Approximate values from a learned model for materials that may not exist (not simulated directly)

(10-10) Al1 La3 Mg1 S7 surface (space group P63, hexagonal) by ML-RPBE -> hydrogen adsorption energy calculated with the RPBE functional 0.87 eV
AgPb4(PO4)6 (space group P-1) by ML-r2SCAN meta-GGA -> incompressibility 52 GPa
Be3V2O8 (beryllium orthovanadate) (space group Cmce, orthorhombic), Be–V exchange defect, charge: 0 by ML-r2SCAN meta-GGA -> energy cost of swapping two nearby atoms 2.86 eV
Ag1 Al1 Co2 (space group P4/nmm, tetragonal) by ML-r2SCAN meta-GGA -> predicted band gap 0.00 eV
Au3 Ca2 Mg1 (space group P63/mmc, hexagonal) by ML-r2SCAN meta-GGA -> incompressibility 67 GPa
Fe5B6C6 (space group P-31m) by ML-r2SCAN meta-GGA -> shear modulus G 143 GPa
Mg3WN4 (space group Pmn21), Mg migration by the interstitial mechanism, charge: 2, path: the easiest by ML-r2SCAN on a learned potential's paths -> diffusion energy barrier 0.63 eV
In4 O9 Sc2 (space group P-3c1, trigonal), interstitial chlorine (Cl_i) by an ML model of the study of a defect (r2SCAN, against HSE06's band edges) (remark: further charges may be stable) -> E_form (mid-gap Fermi level, growth conditions favoring the defect) 5.08 eV
Sn solute in Rh at 700 K by ML-r2SCAN meta-GGA -> segregation free energy at grain boundaries (ΔF_seg) -0.53 eV
Ge1 Mn2 O12 Ti3 (space group Cmm2, orthorhombic) by ML-r2SCAN+U -> ΔH_f -2.58 eV per atom
Cd1 S1 Se4 Zn4 (space group I-4, tetragonal) by ML-r2SCAN meta-GGA -> incompressibility 64 GPa
film of TaY on amorphous SiO2 by ML-r2SCAN meta-GGA (remark: a learned potential made the glass; this method failed a lab check) -> WF_eff 3.17 eV
amorphous Se73Pb27 oxide by ML-r2SCAN with HSE06's shift (remark: a learned potential made the glass; this method failed a lab check) -> predicted Tauc-plot optical bandgap 4.26 eV
Al3 F11 Ho2 O1 Se1 (space group C2/c, monoclinic), calcium atom occupying an oxygen lattice site (Ca_O) by ML-r2SCAN with HSE06 band edges (remark: further charges may be stable; 4f levels left out) -> charge-state transition level (1+/0) referenced to the VBM 3.41 eV
amorphous Al0.44Hf0.4La0.16O1.7 by ML-r2SCAN with HSE06's shift (remark: a learned potential made the glass; this method failed a lab check) -> predicted Tauc-plot optical bandgap 5.80 eV
Ir1 Pt1 Sc2 (space group Fm-3m, cubic) by ML-r2SCAN meta-GGA -> ΔH_f -1.19 eV per atom